Surrogate-model predictions.

ML-r2SCAN+rVV10 gives the (110) surface plane of Ti₂YCsO₆ (Pm3̄m) a surface energy of 0.95 J/m2.